Please note that all values here are machine-learned estimates of the indicated method's results, not actual calculations or measurements. Some random noise has been added.

The value we adopt for the estimated DFT-HSE06 pairing energy (neutral defects, positive = bound) of a manganese–yttrium defect pair (Mn_Si–Y_Si) in zinc-blende SiGe (ordered arrangement of the alloy atoms) is about 0.9 eV.
Estimated DFT-HSE06 | the B-Ag pair (B_{i}–Ag_{Si}) in ZrSiO4 (I4_1/amd, tetragonal) | binding energy (positive if they attract) (between neutral defects) | 7.5 eV
We report the estimated DFT-r2SCAN bulk-to-interface transfer energy (dopant energy at the best interface site minus that in the semiconductor) for the GdSi2/Si (110) interface with Li at an interstitial site (remark: an idealized interface) as -0.5 eV.
The value we adopt for the estimated DFT-HSE06 binding energy Eb (positive means attraction) for neutral pair from neutral constituents of a substitutional zinc impurity complexed with silver at an interstitial site (Zn_Ge–Ag_i) in germanium is about 1.7 eV.
Within the estimated DFT-HSE06 approximation, the E<sub>b</sub> (neutral defects, positive = bound) for the S-Ge pair (S<sub>i</sub>–Ge<sub>Al</sub>) in AlN takes the value about 3.2 eV.
Result for an extra Al atom between lattice sites at the plane of contact between Hf2Ga3 and Ge (111) (remark: an idealized interface), estimated DFT-r2SCAN level, best-site segregation energy: -3.38 eV.
Method: estimated r2SCAN+rVV10; property: work of separation (relaxed separated slabs minus the joined interface, per unit area, with the impurity on its preferred side); structure: the Sn (100)/ZrO2 (001) (tetragonal zirconia type) interface after the addition of Cl at an areal density of 8.4 nm^-2 (remark: this method failed a lab check: a work of adhesion's change between two substrates); value: 0.4 J m-2.
The estimated DFT-r2SCAN prediction for the interfacial dopant segregation energy of an interstitial N atom at the interface of Mo on Ge (111) (remark: an idealized interface) is about -2.5 eV.
